These calculated values have been blurred a little, so none is exact.

Using approximate r2SCAN+rVV10 with HSE06 band edges, we find that the CBO (CsH relative to Bi2MoO6) for cubic CsH(110) on an orthorhombic Bi2MoO6(100) substrate is 1.70 eV.
For the cubic YZn(111)/β-Co(111) interface, we find the approximate r2SCAN+rVV10 work of separation (WoS) to be 3.4 J/m^2.
Within approximate hybrid DFT (HSE06), the migration barrier in all three dimensions for Ni migration by the interstitial mechanism in GaAs (F-43m, zinc-blende, charge 0) comes to 0.4 eV.
The entry for the MoSeS/PtSTe vdW heterojunction records the approximate r2SCAN+rVV10 with HSE06 band edges CBO (MoSeS relative to PtSTe) as -0.73 eV.
